{"formula": "Li2Fe2O3", "sg": "C2", "xc": "ML-r2SCAN+U", "remark": "without LO-TO splitting", "ω_max(Γ) [cm⁻¹]": 588}
{"formula": "Be2GaGe2AsP4", "sg": "P21", "xc": "ML-DFT-r2SCAN", "remark": "without LO-TO splitting", "ω_max(Γ) [cm⁻¹]": 580}
{"formula": "CoRuO3·H2O", "sg": "P21/c", "xc": "ML-r2SCAN+U+rVV10", "remark": "without LO-TO splitting", "ω_max(Γ) [cm⁻¹]": 3144}
{"formula": "Zr3Ni4Sb2P2", "sg": "I-42m", "xc": "ML-DFT-r2SCAN", "remark": "without LO-TO splitting", "ω_max(Γ) [cm⁻¹]": 350}
{"formula": "Sn7GeO16", "sg": "Immm", "xc": "ML-DFT-r2SCAN", "remark": "without LO-TO splitting", "ω_max(Γ) [cm⁻¹]": 786}
{"formula": "FO3", "sg": "P42/mmc", "xc": "ML-r2SCAN+rVV10", "remark": "without LO-TO splitting", "ω_max(Γ) [cm⁻¹]": 1509}
{"formula": "Pd5Ge3", "sg": "Pbam", "xc": "ML-DFT-r2SCAN", "remark": "without LO-TO splitting", "ω_max(Γ) [cm⁻¹]": 242}
{"formula": "Al4Fe2Sn12C2N", "sg": "I-4m2", "xc": "ML-DFT-r2SCAN", "remark": "without LO-TO splitting", "ω_max(Γ) [cm⁻¹]": 759}
{"formula": "RbKTiO3", "sg": "P21/m", "xc": "ML-DFT-r2SCAN", "remark": "without LO-TO splitting", "ω_max(Γ) [cm⁻¹]": 806}
{"formula": "Sr2Sn5N8", "sg": "Pmn21", "xc": "ML-DFT-r2SCAN", "remark": "without LO-TO splitting", "ω_max(Γ) [cm⁻¹]": 783}
{"formula": "CuPt2O3", "sg": "Cccm", "xc": "ML-DFT-r2SCAN", "remark": "without LO-TO splitting", "ω_max(Γ) [cm⁻¹]": 674}
{"formula": "AgWHfS4", "sg": "P1", "xc": "ML-DFT-r2SCAN", "remark": "without LO-TO splitting", "ω_max(Γ) [cm⁻¹]": 393}
{"formula": "Na2FeTaO5", "sg": "Ima2", "xc": "ML-r2SCAN+U", "remark": "without LO-TO splitting", "ω_max(Γ) [cm⁻¹]": 867}
{"formula": "Y3Ga5SnO14", "sg": "P321", "xc": "ML-r2SCANh", "remark": "without LO-TO splitting", "ω_max(Γ) [cm⁻¹]": 772}
{"formula": "NaCu(SO4)Cl·2H2O", "sg": "P21/m", "xc": "ML-r2SCAN+U", "remark": "without LO-TO splitting", "ω_max(Γ) [cm⁻¹]": 3658}
{"formula": "KLi3Co(C2O4)3", "sg": "C2/c", "xc": "ML-r2SCAN+U", "remark": "without LO-TO splitting", "ω_max(Γ) [cm⁻¹]": 1746}